Surrogate-model predictions

| Formula | Symmetry | Case | Functional | Remark | Result |
|---|---|---|---|---|---|
| β-SiC | - | Ga$_\text{C}$-F$_\text{i}$ complex | ML-estimated HSE06 | shallow levels aren't counted | donor level (+/0) above E$_{v}$ 0.94 eV |
| diamond cubic Si | Fd-3m | interstitial F next to interstitial Si | estimated HSE06 | - | pair binding energy (F$_\text{i}^{•}$ + Si$_\text{i}^{×}$ ⇌ (F$_\text{i}$-Si$_\text{i}$)$^{•}$, positive if bound) 1.98 eV |
| beta-Ga2O3 | C2/m | Ge on Ga's site next to interstitial Cr | surrogate HSE06 | shallow levels aren't counted | double donor level (2+/+) above E$_{v}$ 3.28 eV |
| HfO2 | P21/c | As migration by the interstitial mechanism, monoclinic, charge +5 | surrogate r2SCAN | - | migration barrier 2.83 eV |